Estimates for ideal, clean interfaces

surrogate r2SCAN+rVV10 gives a tetragonal AlInP2(112) [zincblende (110)]/tetragonal AgInS2(110) junction a work of separation of 1.57 J/m². surrogate r2SCAN+rVV10 gives a cubic TiN(100)/Nowotny–Juza LiZnP(110) junction (remark: this method failed a lab check: work of separation) a work of separation of 0.94 J/m². surrogate r2SCAN+rVV10 predicts that a hexagonal BaAgSb(10-10)/orthorhombic YCuS2(100) junction has a work of separation of 0.54 J/m². surrogate r2SCAN+rVV10 predicts that a cubic FeNi3(111)/hexagonal Li3P(0001) junction (remark: this method failed a lab check: work of separation) has a work of separation of 1.52 J/m². surrogate r2SCAN+rVV10 gives a hexagonal YCu5(11-21)/hexagonal C(0001) junction a work of separation of 0.78 J/m². surrogate r2SCAN+rVV10 predicts that a hexagonal CuS(0001)/hexagonal Sc5Si3(0001) junction has a work of separation of 3.68 J/m². surrogate r2SCAN+rVV10 gives P4/mmm NbIr(110) on Fm-3m Co(110) a work of separation of 4.6 J/m². surrogate r2SCAN+rVV10 gives a cubic AuZn(110)/body-centered cubic Li(110) junction a work of separation of 2.12 J/m². surrogate r2SCAN+rVV10 predicts that a face-centered cubic Th(100)/face-centered cubic Au(100) junction has a work of separation of 3.54 J/m². surrogate r2SCAN+rVV10 predicts that a B1 MgO(100)/orthorhombic KAuO2(011) junction has a work of separation of 0.76 J/m². surrogate r2SCAN+rVV10 predicts that a tetragonal NbP(001)/rhombohedral Y6WO12(01-12) junction (remark: this method failed a lab check: work of separation) has a work of separation of 2.05 J/m². surrogate r2SCAN+rVV10 predicts that an orthorhombic Ag2SO4(001)/monoclinic SrBiO3(011) junction has a work of separation of 1.12 J/m². surrogate r2SCAN+rVV10 predicts that a NaCl-type TbAs(100)/TiSi2(010) [Fddd] junction has a work of separation of 1.36 J/m². surrogate r2SCAN+rVV10 gives a cubic YH2(111)/rhombohedral NaInS2(10-11) junction (remark: this method failed a lab check: work of separation) a work of separation of 1.02 J/m². surrogate r2SCAN+rVV10 gives P-421c Pd4Se(001) on I4/mmm Ba2ZnN2(001) (remark: this method failed a lab check: work of separation) a work of separation of 1.79 J/m². surrogate r2SCAN+rVV10 predicts that a hexagonal Be(10-10)/hexagonal AuSn(0001) junction has a work of separation of 2.54 J/m². surrogate r2SCAN+rVV10 gives a CuAu-type NbIr(110)/rutile-type IrO2(110) junction a work of separation of 4.31 J/m². surrogate r2SCAN+rVV10 predicts that a cubic Ta3Al2C(100)/anti-K2NiF4-type Ca4P2O(001) junction (remark: this method failed a lab check: work of separation) has a work of separation of 1.68 J/m². surrogate r2SCAN+rVV10 predicts that an AlB2-type ThNi2(10-10)/monoclinic NbTe2(20-1) junction has a work of separation of 2 J/m². surrogate r2SCAN+rVV10 gives a cubic TiC(100)/C15 PrPt2(110) junction a work of separation of 2.65 J/m². surrogate r2SCAN+rVV10 predicts that a B2 TmTl(110)/orthorhombic ThSe2(100) junction (remark: this method failed a lab check: work of separation) has a work of separation of 1.25 J/m². surrogate r2SCAN+rVV10 predicts that P21/m TaSe3(10-2) on Pm-3m YZn(110) has a work of separation of 1.93 J/m². surrogate r2SCAN+rVV10 predicts that CuZn(110) on a BaO-terminated BaSnO3(001) substrate (remark: this method failed a lab check: a work of adhesion's change between two substrates) has a work of separation of 0.83 J/m². surrogate r2SCAN+rVV10 predicts that an orthorhombic PtSi(011)/tetragonal Y2BiO2(101) junction has a work of separation of 1.7 J/m². surrogate r2SCAN+rVV10 predicts that a β-Mn-type Mo3Al2C(100)/hexagonal YSi2(11-20) junction has a work of separation of 2.75 J/m². surrogate r2SCAN+rVV10 predicts that a cubic BaNbO3(100)/tetragonal Ti4O5(001) junction has a work of separation of 2 J/m². surrogate r2SCAN+rVV10 gives a B2 PrHg(100)/monoclinic Gd3BiO3(100) junction (remark: this method failed a lab check: work of separation) a work of separation of 2.08 J/m². surrogate r2SCAN+rVV10 predicts that a rhombohedral KNdS2(0001)/cubic RbI(110) junction has a work of separation of 0.29 J/m². surrogate r2SCAN+rVV10 predicts that a CsCl-type TiTc(110)/hexagonal TiSe(10-10) junction has a work of separation of 2.72 J/m². surrogate r2SCAN+rVV10 predicts that a tetragonal CuAu(001)/cubic CuCl(110) junction (remark: this method failed a lab check: work of separation) has a work of separation of 1.53 J/m². surrogate r2SCAN+rVV10 gives a tetragonal CuAu(110)/monoclinic Cu6Sn5(110) junction a work of separation of 2.16 J/m². surrogate r2SCAN+rVV10 predicts that a hexagonal WC(11-20)/orthorhombic LaInO3(110) junction (remark: this method failed a lab check: work of separation) has a work of separation of 2.8 J/m².